Output of a DFT surrogate for materials that may not exist (not first-principles results):

According to ML-DFT (r2SCAN), PtGe on top of ZnS (001) has an interface energy per unit area of 1.17 J/m².
At the ML-DFT (r2SCAN) level, V2AlC on top of CdS (000-1) shows an interface energy per unit area of -0.37 J/m².
According to ML-DFT (r2SCAN), PdCu on top of BeTe (001) has an interface energy per unit area of 0.48 J/m².
At the ML-DFT (r2SCAN) level, PtGa2 on top of H-terminated diamond (111) shows an interface energy per unit area of 0.01 J/m².
According to ML-DFT (r2SCAN), Ta2Co on top of 4H-SiC (000-1) has an interface energy per unit area of 1.72 J/m².
At the ML-DFT (r2SCAN) level, Ca5Si3 on AlSb(110) shows an interface energy per unit area of -0.35 J/m².
According to ML-DFT (r2SCAN), Sr5Ge3 on top of diamond (001) has an interface energy per unit area of 4.10 J/m².
According to ML-DFT (r2SCAN), NiSb on top of GaN (10-10) has an interface energy per unit area of 1.71 J/m².
According to ML-DFT (r2SCAN), Ta2Se on top of AlGaN2 (0001) has an interface energy per unit area of 0.56 J/m².
At the ML-DFT (r2SCAN) level, Ca5Ag3 on top of diamond (001) shows an interface energy per unit area of 3.56 J/m².
At the ML-DFT (r2SCAN) level, Au5Sn on top of AlAs (110) shows an interface energy per unit area of 0.44 J/m².
At the ML-DFT (r2SCAN) level, Nb3Au on top of InGaAs2 (001) shows an interface energy per unit area of 0.43 J/m².